Estimated by a model fitted to DFT

ML-estimated r2SCAN+rVV10 predicts that the Ti(0001)/ScAlN<sub>2</sub>(100) [wurtzite (11-20)] interface (remark: this method failed a lab check: work of separation) has an interfacial work of separation of 3.78 J m-2. ML-estimated r2SCAN+rVV10 predicts that the TiTe<sub>2</sub>(0001)/V<sub>3</sub>B<sub>2</sub>(201) interface has an interfacial work of separation of 1.51 J m-2. ML-estimated r2SCAN+rVV10 predicts that the ScNi<sub>2</sub>(111)/Ge<sub>2</sub>As<sub>2</sub>Te<sub>5</sub>(0001) interface (remark: this method failed a lab check: work of separation) has an interfacial work of separation of 2.55 J m-2. ML-estimated r2SCAN+rVV10 predicts that P4/mmm MnIr(110) on Pm-3m K3AuO(110) (remark: this method failed a lab check: work of separation) has an interfacial work of separation of 0.63 J m-2. ML-estimated r2SCAN+rVV10 gives the Ru(0001)/ZrTe<sub>3</sub>(001) interface an interfacial work of separation of 1.88 J m-2. ML-estimated r2SCAN+rVV10 gives the GdTaO<sub>4</sub>(001)/Ge(110) interface an interfacial work of separation of 0.88 J m-2. ML-estimated r2SCAN+rVV10 predicts that the MoSe<sub>2</sub>(0001)/Ar(111) interface has an interfacial work of separation of 0.14 J m-2. ML-estimated r2SCAN+rVV10 gives the MgV<sub>2</sub>O<sub>6</sub>(001)/BiO<sub>2</sub>(001) interface an interfacial work of separation of 0.71 J m-2. ML-estimated r2SCAN+rVV10 predicts that the ZrSi(001)/MgB<sub>2</sub>(10-10) interface has an interfacial work of separation of 3.75 J m-2. ML-estimated r2SCAN+rVV10 gives the Mo<sub>3</sub>Si(100)/bcc W(110) interface an interfacial work of separation of 4.91 J m-2. ML-estimated r2SCAN+rVV10 gives a Li(110)/N-terminated tungsten carbide-structured TaN(10−12) stack (remark: this method has passed no lab check, and failed one on pairs that react) an interfacial work of separation of 2.47 J m-2. ML-estimated r2SCAN+rVV10 predicts that the V<sub>2</sub>GaC(10-10)/Na(110) interface has an interfacial work of separation of 0.94 J m-2.